Estimated by a model fitted to DFT

ZnSe (F-43m), Lu migration by the interstitial mechanism, zinc-blende, charge +3 by ML-estimated r2SCAN -> rate-limiting migration barrier 1.34 eV